Surrogate-model predictions

estimated hybrid DFT (HSE06) predicts that a Mn–W defect pair (Mn_{Al}–W_{Al}) in AlN has an E_b (positive means attraction) for Mn_{Al}⁰ + W_{Al}³⁺ → (Mn_{Al}-W_{Al})³⁺ of 0.1 eV.
estimated hybrid DFT (HSE06) predicts that a Hf–Na defect pair (Hf_{Ge}–Naᵢ) in quartz-type GeO₂ has an E_b (positive means attraction) for E_F = E_v + E_g/2 of 0.22 eV.
estimated hybrid DFT (HSE06) predicts that a Ti–Fe defect pair (Ti_{Hf}–Feᵢ) in ferroelectric orthorhombic HfO₂ has an E_b (positive means attraction) for Ti_{Hf}⁰ + Feᵢ³⁺ → (Ti_{Hf}-Feᵢ)³⁺ of 0.49 eV.
ML-predicted hybrid DFT (HSE06) predicts that C on Ge's site next to interstitial Cu in diamond-cubic Ge (Fd-3m) has an E_b (positive means attraction) for C_{Ge}⁰ + Cuᵢ¹⁺ → (C_{Ge}-Cuᵢ)¹⁺ of 0.03 eV.
ML-estimated hybrid DFT (HSE06) gives a Fe–N defect pair (Feᵢ–Nᵢ) in Si an E_b (positive means attraction) for Feᵢ¹⁺ + Nᵢ⁰ → (Feᵢ-Nᵢ)¹⁺ of 1.27 eV.
surrogate hybrid DFT (HSE06) gives a Mo–C defect pair (Mo_{Zr}–Cᵢ) in m-ZrO₂ an E_b (positive means attraction) for Mo_{Zr}⁰ + Cᵢ²⁻ → (Mo_{Zr}-Cᵢ)²⁻ of 0.86 eV.
ML-estimated hybrid DFT (HSE06) gives a Cl–W defect pair (Cl_{C}–W_{C}) in 4H-SiC (P6₃mc) an E_b (positive means attraction) for Cl_{C}¹⁻ + W_{C}⁰ → (Cl_{C}-W_{C})¹⁻ of 0.73 eV.
ML-estimated hybrid DFT (HSE06) gives a P–H defect pair (P_{Sn}–Hᵢ) in rutile SnO₂ (P4₂/mnm) an E_b (positive means attraction) for E_F = E_v + E_g/2 of 0.13 eV.
estimated hybrid DFT (HSE06) gives Ca on Ga's site next to Se on O's site in beta-Ga2O3 (C2/m) an E_b (positive means attraction) for Ca_{Ga}¹⁻ + Se_{O}⁰ → (Ca_{Ga}-Se_{O})¹⁻ of -0.15 eV.
ML-predicted hybrid DFT (HSE06) predicts that Sr on Ga's site next to Ta on Ga's site in wurtzite GaN (P63mc) has an E_b (positive means attraction) for n-type limit, E_F = E_c of 0.47 eV.
ML-estimated hybrid DFT (HSE06) predicts that Ca on W's site next to O on S's site in 2H-WS2 (P63/mmc) has an E_b (positive means attraction) for neutral defects of 1.06 eV.
surrogate hybrid DFT (HSE06) predicts that Ga on Mo's site next to interstitial C in 2H-MoS2 (P63/mmc) has an E_b (positive means attraction) for neutral defects of 2.98 eV.